1. junction between SiGe (Ge content 28.125%) and Ge on Si₀.₇₅Ge₀.₂₅(001): ML-HSE06 + spin-orbit coupling (remark: this method failed a lab check) VBO (Si₀.₇₁₈₇₅Ge₀.₂₈₁₂₅ − Ge) -0.76 eV
2. junction between GaAsP (P content 87.5%) and AlGaAs (Al content 81.25%) on InP(001): ML-HSE06 + spin-orbit coupling (remark: this method failed a lab check) VBO (GaAs₀.₁₂₅P₀.₈₇₅ − Al₀.₈₁₂₅Ga₀.₁₈₇₅As) 0.29 eV
3. junction between Si₀.₀₆₂₅Ge₀.₈₄₃₇₅Sn₀.₀₉₃₇₅ and AlP on GaAs(001): ML-HSE06 + spin-orbit coupling (remark: this method failed a lab check) VBO (Si₀.₀₆₂₅Ge₀.₈₄₃₇₅Sn₀.₀₉₃₇₅ − AlP) 1.69 eV
4. GaSb/In0.8125Al0.1875As on Zn0.75Cd0.25Se(110): ML-HSE06 + spin-orbit coupling (remark: this method failed a lab check) VBO (GaSb − In₀.₈₁₂₅Al₀.₁₈₇₅As) 0.90 eV
5. junction between In₀.₅₆₂₅Al₀.₂₅Ga₀.₁₈₇₅As and AlAsP (P content 18.75%) on GaAs(001): ML-HSE06 + spin-orbit coupling (remark: this method failed a lab check) VBO (In₀.₅₆₂₅Al₀.₂₅Ga₀.₁₈₇₅As − AlAs₀.₈₁₂₅P₀.₁₈₇₅) 0.69 eV
6. junction between InGaSb (In content 6.25%) and InAlP (In content 62.5%) on InAs(001): ML-HSE06 + spin-orbit coupling (remark: this method failed a lab check) VBO (In₀.₀₆₂₅Ga₀.₉₃₇₅Sb − In₀.₆₂₅Al₀.₃₇₅P) 0.95 eV
7. junction between ZnCdSe (Zn content 87.5%) and MgSTe (Te content 25%) on Mg₀.₈₇₅Cd₀.₁₂₅Se(001): ML-HSE06 + spin-orbit coupling (remark: this method failed a lab check) VBO (Zn₀.₈₇₅Cd₀.₁₂₅Se − MgS₀.₇₅Te₀.₂₅) 0.44 eV
8. junction between InGaAs (In content 81.25%) and InGaAs (In content 37.5%) on InP(001): ML-HSE06 + spin-orbit coupling (remark: this method failed a lab check) VBO (In₀.₈₁₂₅Ga₀.₁₈₇₅As − In₀.₃₇₅Ga₀.₆₂₅As) 0.04 eV
9. In0.8125Ga0.1875As/Zn0.875Mg0.125Se on GaP(001): ML-HSE06 + spin-orbit coupling (remark: this method failed a lab check) VBO (In₀.₈₁₂₅Ga₀.₁₈₇₅As − Zn₀.₈₇₅Mg₀.₁₂₅Se) 1.29 eV
10. junction between ZnCdSe (Zn content 43.75%) and InAlP (In content 62.5%) on Zn₀.₅Cd₀.₅Se(001): ML-HSE06 + spin-orbit coupling (remark: this method failed a lab check) VBO (Zn₀.₄₃₇₅Cd₀.₅₆₂₅Se − In₀.₆₂₅Al₀.₃₇₅P) -0.29 eV
11. junction between AlGaN (Al content 12.5%) and Bi₀.₀₆₂₅Al₀.₈₁₂₅Ga₀.₁₂₅N on Al₀.₂₅Ga₀.₇₅N(0001): ML-HSE06 + spin-orbit coupling (remark: this method failed a lab check) VBO (Al₀.₁₂₅Ga₀.₈₇₅N − Bi₀.₀₆₂₅Al₀.₈₁₂₅Ga₀.₁₂₅N) 0.27 eV
12. junction between SiGe (Ge content 75%) and SiGe (Ge content 28.125%) on Ge(110): ML-HSE06 + spin-orbit coupling (remark: this method failed a lab check) VBO (Si₀.₂₅Ge₀.₇₅ − Si₀.₇₁₈₇₅Ge₀.₂₈₁₂₅) 0.26 eV
13. junction between GaAsSb (Sb content 43.75%) and AlGaAs (Al content 6.25%) on GaAs(001): ML-HSE06 + spin-orbit coupling (remark: this method failed a lab check) VBO (GaAs₀.₅₆₂₅Sb₀.₄₃₇₅ − Al₀.₀₆₂₅Ga₀.₉₃₇₅As) 0.64 eV
14. Hg0.6875Mg0.3125S/In0.25Al0.5625Ga0.1875As0.3125Sb0.6875 on InP(110): ML-HSE06 + spin-orbit coupling (remark: this method failed a lab check) VBO (Hg₀.₆₈₇₅Mg₀.₃₁₂₅S − In₀.₂₅Al₀.₅₆₂₅Ga₀.₁₈₇₅As₀.₃₁₂₅Sb₀.₆₈₇₅) -1.46 eV
15. Al0.6875Ga0.3125P/GaAs0.5625P0.4375 on AlAs0.125P0.875(001): ML-HSE06 + spin-orbit coupling (remark: this method failed a lab check) VBO (Al₀.₆₈₇₅Ga₀.₃₁₂₅P − GaAs₀.₅₆₂₅P₀.₄₃₇₅) -0.78 eV
16. junction between In₀.₄₃₇₅Al₀.₅₆₂₅As₀.₈₁₂₅P₀.₁₈₇₅ and In₀.₄₃₇₅Al₀.₁₈₇₅Ga₀.₃₇₅As₀.₅Sb₀.₅ on In₀.₂₅Al₀.₇₅As(001): ML-HSE06 + spin-orbit coupling (remark: this method failed a lab check) VBO (In₀.₄₃₇₅Al₀.₅₆₂₅As₀.₈₁₂₅P₀.₁₈₇₅ − In₀.₄₃₇₅Al₀.₁₈₇₅Ga₀.₃₇₅As₀.₅Sb₀.₅) -0.95 eV